Estimated by a model fitted to DFT

crystal & symmetry & case & method & remark & result \\
\hline
anatase TiO$_2$ & No. 141 & C–Cr complex ($\mathrm{C_{Ti}}$–$\mathrm{Cr_{i}}$) & ML-HSE & shallow levels aren't counted & (+2/+1) charge transition level below the CBM 0.8 eV \\
alpha-quartz GeO$_2$ & No. 152 & Be–Cu complex ($\mathrm{Be_{Ge}}$–$\mathrm{Cu_{i}}$) & estimated HSE & shallow levels aren't counted & donor ionization energy (+1/0) 3.83 eV \\
zinc-blende GaAs & F-43m & Se on As's site next to Sn on Ga's site & ML-predicted HSE & shallow levels aren't counted & (+2/0) charge transition level below the CBM 0.32 eV \\
zinc-blende CdTe & F-43m & C on Cd's site next to Zn on Cd's site & ML-estimated HSE & shallow levels aren't counted & (+2/0) charge transition level below the CBM 0.6 eV \\
MgO & - & Li–Y complex ($\mathrm{Li_{Mg}}$–$\mathrm{Y_{Mg}}$) & ML-HSE & shallow levels aren't counted & donor ionization energy (+1/0) 6.49 eV \\
theta-Al$_2$O$_3$ & No. 12 & Zr–Cu complex ($\mathrm{Zr_{Al}}$–$\mathrm{Cu_{i}}$) & ML-HSE & shallow levels aren't counted & (+3/+2) charge transition level below the CBM 5.05 eV \\
ferroelectric orthorhombic HfO$_2$ & - & B–H complex ($\mathrm{B_{Hf}}$–$\mathrm{H_{i}}$) & ML-predicted HSE & shallow levels aren't counted & (0/-2) charge transition level below the CBM 1.84 eV \\
HfZrO$_4$ & No. 7 & Al–Sb complex ($\mathrm{Al_{Zr}}$–$\mathrm{Sb_{Zr}}$), an ordered alloy & ML-predicted HSE & shallow levels aren't counted & (-2/-3) charge transition level below the CBM 0.14 eV \\